Estimates, from a fitted model

# ML-estimated thermal conductivity k [W m⁻¹ K⁻¹]; ML-estimated θ_D [K]; ML-estimated mean atomic volume [Å³]; ML-estimated bulk modulus K [GPa]; ML-estimated formation enthalpy [eV/atom]
ytterbium iron garnet (Yb3Fe5O12): 5.3, 479, 11.74, 155, -2.48
Er2Zr2S7 (Fd-3m): 1.0, 315, 21.7, 81, -2.04
KLi4GeAs3: 2.2, 314, 20.5, 31.2, -0.62
NaAgS (P4/nmm): 1.0, 259, 20.1, 44.5, -0.69
KCaBi: 1.8, 189, 38.3, 24.6, -0.81
Co3PO7: 5.2, 483, 10.69, 146, -1.66
LiGa2AgS4: 1.9, 299, 20.6, 59, -0.94
Al2Tl3F9: 1.3, 230, 15.85, 35.6, -2.98